Read every value below as a machine-learned estimate of what the stated method would give, not as a calculation or measurement. Some random noise has been added.

Our surrogate HSE06 estimate of the total binding energy (neutral cluster relative to all its separate neutral parts, positive if bound) for the vacancy-centred AlC3V cluster in Ge is about 0.86 eV.
Turning to a defect pair in SiGe, ordered as zinc blende (the real alloy is random) with La at a site normally held by Si next to Re on the Si sublattice, the surrogate HSE06 pair binding strength (energy by which the neutral pair lies below its separate neutral constituents) amounts to about 1.11 eV.
For a system consisting of the complex formed when an interstitial Fe atom joins a monovacancy with four As substituted in its first shell in silicon, the surrogate HSE06 incremental binding energy (separate cluster and interstitial minus the combined complex, all neutral) is 2.0 eV.
[surrogate HSE06] The interstitial-to-cluster binding energy for the dopant-decorated vacancy Si4V in germanium after capturing the Co interstitial (remark: all defects neutral) is 4.4 eV.
As for interstitial S bound to the vacancy-dopant cluster Te4V in Ge (Fd-3m) (remark: all defects neutral), the incremental interstitial binding energy with surrogate HSE06 comes out at about 0.9 eV.
Note on the nearest-neighbour configuration of a substitutional S atom and an interstitial W atom in germanium: binding energy (drop in energy from two distant neutral defects to one neutral pair) with surrogate HSE06 is 1.6 eV.
Note that the surrogate HSE06 association energy (energy released on pairing, with all species neutral) for the nearest-neighbour pair of Nb at a site normally held by Ge and one Fe atom in place of a host Ge atom in SiGe (F-43m) is 1.46 eV.
Applied to germanium containing an extra Cu atom between lattice sites attached to the dopant-decorated vacancy P3V, surrogate HSE06 gives the capture energy (drop in energy on adding one neutral interstitial to the neutral cluster) as 3.9 eV.
According to surrogate HSE06, the binding energy (separated minus paired, all defects neutral) for an extra Zn atom between lattice sites adjacent to an interstitial Hf atom in SiGe, ordered as zinc blende (the real alloy is random) equals 1.5 eV.
Q: What is the surrogate HSE06 binding energy (drop in energy from two distant neutral defects to one neutral pair) for a defect pair in Ge with Na occupying one Ge site next to an extra S atom between lattice sites? A: about 2.6 eV.
What does surrogate HSE06 give for the pairing energy (isolated neutral defects minus neutral pair, positive if bound) of silicon with one Mo atom in place of a host Si atom sitting right next to a single B interstitial? 3.0 eV.
Estimated defect binding energy (pair and separate parts all uncharged, positive means bound) for an interstitial Cl atom directly beside H occupying one Si site in silicon (surrogate HSE06): 3.2 eV.
For the Ta_i defect attached to a monovacancy with two N substituted in its first shell in Ge (Fd-3m), the trapping energy (energy released when the neutral cluster binds one more neutral interstitial) expected from surrogate HSE06 is about 5.1 eV.
Evaluating the sequential binding energy (energy with which the preformed neutral cluster holds one further neutral interstitial) for interstitial Zn trapped by a vacancy with two Be on neighbouring lattice sites in silicon with surrogate HSE06 gives 3.85 eV.
Result for Pd at an interstitial site attached to the P3V cluster in Ge, surrogate HSE06 level, attachment energy (one extra neutral interstitial joining a neutral cluster, positive if bound): about 3.4 eV.
For the defect in Si made by adding H at an interstitial site to a vacancy decorated with two Sb on adjacent substitutional sites, the surrogate HSE06 neutral-interstitial binding energy is 2.4 eV.
Surrogate HSE06 pair dissociation energy (energy needed to split the neutral pair into isolated neutral defects) for a substitutional Pt atom with a single Au interstitial as its nearest neighbour in silicon: 1.47 eV.
